ML estimates for materials that may not exist (not calculations)

With ML-r2SCAN, quasi-harmonic to first order, we obtain for Y2WN4 [Pnma] a mean linear thermal expansion at 300 K by r2SCAN of 5.6 10⁻⁶/K.
With ML-r2SCAN, quasi-harmonic to first order, we obtain for cubic CrCo2Re [Pm-3m, No. 221] a mean linear thermal expansion at 300 K by r2SCAN of 8.9 10⁻⁶/K.
Calculations on monoclinic MnPdSb4 [P2/m, No. 10] with ML-r2SCAN, quasi-harmonic to first order yield a mean linear thermal expansion at 300 K by r2SCAN of 13.0 10⁻⁶/K.
With ML-r2SCAN, we obtain for orthorhombic Dy2V2FeO7 [C2221, No. 20] a mean linear thermal expansion at 300 K of 8.0 ppm/K.